Surrogate-model predictions

We ran ML-predicted r2SCAN+rVV10 on P6/mmm MgB2(10-11) on P6/mmm ZrB2(10-11) and found that its work of separation is 4.88 J/m².
We ran ML-predicted r2SCAN+rVV10 on a TiAl3(101)/Ti3O(10-11) stack and found that its work of separation is 3.65 J/m².
We ran ML-predicted r2SCAN+rVV10 on an In(001)/tetragonal GeO2(100) stack (remark: this method failed a lab check: work of separation) and found that its work of separation is 0.44 J/m².
When a NiGe(001)/MnO2(101) stack is calculated with ML-predicted r2SCAN+rVV10 (remark: this method failed a lab check: work of separation), the work of separation is 1.84 J/m².
When a GeSe(001)/zinc-blende BN(100) stack is calculated with ML-predicted r2SCAN+rVV10, the work of separation is 1.52 J/m².
We ran ML-predicted r2SCAN+rVV10 on a HfB12(111)/TcP3(100) stack (remark: this method failed a lab check: work of separation) and found that its work of separation is 3.03 J/m².
When P42/mnm IrO2(110) on Pnnm Pd2B(010) is calculated with ML-predicted r2SCAN+rVV10, the work of separation is 2.62 J/m².
We ran ML-predicted r2SCAN+rVV10 on Ga(010) on top of PbF2(110) (fluorite type) (remark: this method failed a lab check: a work of adhesion's change between two substrates) and found that its work of separation is 0.55 J/m².
When Cmcm La3TaO7(001) on Fd-3m La2Hf2O7(110) is calculated with ML-predicted r2SCAN+rVV10, the work of separation is 1.57 J/m².
We ran ML-predicted r2SCAN+rVV10 on Al(001) on PtCoO2(01−12) (delafossite structure) (remark: this method has passed no lab check, and failed one on pairs that react) and found that its work of separation is 2.95 J/m².
We ran ML-predicted r2SCAN+rVV10 on a Ni3Si(110)/triclinic HfZrO4(001) [baddeleyite (001)] stack (remark: this method failed a lab check: work of separation) and found that its work of separation is 2 J/m².
We ran ML-predicted r2SCAN+rVV10 on a HfIr3(110)/tetragonal MoO2(101) stack and found that its work of separation is 3.23 J/m².